# Predictions of a model fitted to DFT

We ran ML-r2SCAN+rVV10 on amorphous Hf45Sn31Co24 oxide (remark: a learned potential made the glass) and found that its density is 7.85 g/cc.

We ran ML-r2SCAN with HSE06 band edges on a V_Si center in ReGaSi (space group P4/nmm, no. 129) (at the defect's most favorable μ limit) (remark: further charges may be stable) and found that its formation energy with the Fermi level at midgap is 1.94 eV.